Values estimated by a neural network

ML-r2SCAN meta-GGA predicts that monoclinic La$_{2}$PdGa$_{3}$ (space group No. 8) has an elastic constant C$_{12}$ of 53 GPa.
ML-r2SCAN+rVV10 gives rhombohedral TiZr$_{3}$S$_{8}$ (space group No. 166) an elastic constant C$_{12}$ of 34 GPa.
ML-r2SCAN+rVV10 and HSE06 predicts that Eu4OI6 (space group P63mc) has an elastic constant C$_{12}$ of 24 GPa.
ML-r2SCAN+rVV10 predicts that orthorhombic CsNaF$_{2}$ (space group No. 63) has an elastic constant C$_{12}$ of 21 GPa.
ML-r2SCAN meta-GGA predicts that monoclinic Rb$_{2}$Pt(H$_{2}$F$_{2}$)(CN)$_{4}$ (space group No. 15) has an elastic constant C$_{12}$ of 14 GPa.
ML-r2SCAN meta-GGA gives orthorhombic ZrRhAl$_{2}$ (space group No. 63) an elastic constant C$_{12}$ of 89 GPa.
ML-r2SCAN meta-GGA gives Ca5VGa2 (space group P-4m2) an elastic constant C$_{12}$ of 20 GPa.
ML-r2SCAN+U gives triclinic LaLu$_{2}$Mn$_{2}$Cu$_{3}$O$_{12}$ (space group No. 1) an elastic constant C$_{12}$ of 128 GPa.
ML-r2SCAN and PBEsol+U gives tetragonal LiFeS$_{2}$ (space group No. 111) an elastic constant C$_{12}$ of 25 GPa.
ML-r2SCAN meta-GGA predicts that triclinic NaNdBr4 (space group P-1, triclinic) has an elastic constant C$_{12}$ of 14 GPa.
ML-r2SCAN meta-GGA predicts that rhombohedral Sc$_{3}$NbZn$_{8}$ (space group No. 160) has an elastic constant C$_{12}$ of 58 GPa.
ML-r2SCAN meta-GGA predicts that tetragonal Y$_{2}$Ir$_{3}$Si (space group No. 123) has an elastic constant C$_{12}$ of 118 GPa.
ML-r2SCAN meta-GGA gives rhombohedral Ta$_{5}$V$_{2}$ (space group No. 166) an elastic constant C$_{12}$ of 131 GPa.
ML-r2SCAN meta-GGA gives rhombohedral Ti$_{3}$Al$_{2}$Cu$_{2}$Ru$_{4}$C$_{2}$ (space group No. 166) an elastic constant C$_{12}$ of 143 GPa.
ML-r2SCAN meta-GGA gives cubic Zr$_{4}$BiIn (space group No. 204) an elastic constant C$_{12}$ of 75 GPa.
ML-r2SCAN meta-GGA gives orthorhombic CaCuNi$_{2}$ (space group No. 38) an elastic constant C$_{12}$ of 67 GPa.
ML-r2SCAN meta-GGA gives hexagonal TmZr$_{6}$Ga$_{2}$In$_{4}$ (space group No. 191) an elastic constant C$_{12}$ of 62 GPa.
ML-r2SCAN meta-GGA gives hexagonal Ca$_{2}$Mg$_{3}$Zn$_{6}$ (space group No. 189) an elastic constant C$_{12}$ of 38 GPa.
ML-r2SCAN meta-GGA gives monoclinic Y$_{2}$TlNO$_{3}$ (space group No. 8) an elastic constant C$_{12}$ of 80 GPa.
ML-r2SCAN meta-GGA predicts that Sc4AlGeAs2 (space group R-3m) has an elastic constant C$_{12}$ of 49 GPa.
ML-r2SCAN meta-GGA gives orthorhombic CaScMg$_{6}$ (space group No. 65) an elastic constant C$_{12}$ of 26 GPa.
ML-r2SCAN meta-GGA predicts that Ti3Ni7 (space group P-1) has an elastic constant C$_{12}$ of 160 GPa.
ML-r2SCAN meta-GGA predicts that tetragonal Ba$_{3}$Al$_{4}$Cu$_{2}$Rh$_{10}$Au$_{4}$ (space group No. 107) has an elastic constant C$_{12}$ of 75 GPa.
ML-r2SCAN meta-GGA gives rhombohedral Y$_{3}$Ir$_{8}$Zn (space group No. 160) an elastic constant C$_{12}$ of 175 GPa.